Machine-learning estimates, not calculations

ML-estimated r²SCAN+rVV10 gives LiGa (110) [Fd-3m] on a Zn2SnO4 (001) [Imma] [spinel (100)] substrate (remark: this method failed a lab check: work of separation) an interface separation energy of 1.82 J/m2.
ML-estimated r²SCAN+rVV10 gives SiGe (110) [F-43m] on a CuInO2 (11-20) [R-3m] substrate an interface separation energy of 2.08 J/m2.
ML-estimated r²SCAN+rVV10 gives P4/nmm TaMoN(001) on I4/mmm VNi3(101) an interface separation energy of 3.07 J/m2.
ML-estimated r²SCAN+rVV10 gives Pnma ZrPtGe(100) on R-3m Ti5Al2C3(0001) an interface separation energy of 4.06 J/m2.
ML-estimated r²SCAN+rVV10 gives GaSb (110) [F-43m] on a Ba2PCl (10-14) [R-3m] substrate an interface separation energy of 0.59 J/m2.
ML-estimated r²SCAN+rVV10 predicts that MoO2 (10-1) [P21/c] on a ZnSnF6 (01-12) [R-3] substrate (remark: this method failed a lab check: work of separation) has an interface separation energy of 1.31 J/m2.
ML-estimated r²SCAN+rVV10 gives Ca3AsN (100) [Pnma] on a GaP (110) [F-43m] substrate an interface separation energy of 0.71 J/m2.
ML-estimated r²SCAN+rVV10 predicts that Li2Te (111) [Fm-3m] on a Mg3Sb2 (10-11) [P-3m1] substrate has an interface separation energy of 0.62 J/m2.
ML-estimated r²SCAN+rVV10 predicts that Pm-3m Ti3AlC(100) on Pnma Ru2Si(001) has an interface separation energy of 3.9 J/m2.
ML-estimated r²SCAN+rVV10 predicts that Zr5Te6 (10-10) [P-3m1] on a PdSi (011) [Pnma] substrate has an interface separation energy of 1.32 J/m2.
ML-estimated r²SCAN+rVV10 predicts that MnTe (10-10) [P63/mmc] on a FeSi (110) [P213] substrate has an interface separation energy of 1.27 J/m2.
ML-estimated r²SCAN+rVV10 gives Y6WO12 (10-11) [R-3] on a ZnS (110) [F-43m] substrate an interface separation energy of 0.81 J/m2.
ML-estimated r²SCAN+rVV10 predicts that Ni2In3 (0001) [P-3m1] on a Cr2O3 (0001) [R-3c] substrate (remark: this method failed a lab check: work of separation) has an interface separation energy of 1.66 J/m2.
ML-estimated r²SCAN+rVV10 gives Cu (111) [Fm-3m] on a ZrB2 (10-11) [P6/mmm] substrate an interface separation energy of 3.34 J/m2.
ML-estimated r²SCAN+rVV10 predicts that NbIr (100) [P4/mmm] on a CdS (110) [F-43m] substrate (remark: this method failed a lab check: work of separation) has an interface separation energy of 2.12 J/m2.
ML-estimated r²SCAN+rVV10 gives W (110) [Im-3m] on a ZnAs2 (100) [P21/c] substrate (remark: this method failed a lab check: work of separation) an interface separation energy of 2.07 J/m2.